Ca2SnO2Se2 (C2/m), (001) surface, from the bulk band edges by ML-DFT-r2SCAN => E_vac − E_VBM 4.9 eV